Machine-learning estimates, not calculations

Crystal, Theory, Remark, Ideal work of separation [J/m²]
R-3m BaGeF6(10-10) on Cmcm InBr(010), ML-estimated r2SCAN+rVV10, -, 0.23
I4/mmm Th2N2Te(101)/R-3m KTbS2(0001), ML-estimated r2SCAN+rVV10, -, 0.95
R32 Ni3S2(10-11)/R-3m B13C2(0001), ML-estimated r2SCAN+rVV10, -, 2.45
Au(001)/Ti2N(111) interface, ML-estimated r2SCAN+rVV10, "this method has passed no lab check, and failed one on pairs that react", 2.86
P6_3/mmc Nb4AlC3(0001)/P4/mmm TaRu(101), ML-estimated r2SCAN+rVV10, -, 4.66
Fd-3m LaPt2(111)/Fm-3m Pt(110), ML-estimated r2SCAN+rVV10, -, 4.64
P6_3/mmc Er(10-11)/Fm-3m LaBi(100), ML-estimated r2SCAN+rVV10, -, 1.67
Fd-3m HfW2(100)/R-3m SmSI(0001), ML-estimated r2SCAN+rVV10, this method failed a lab check: work of separation, 0.91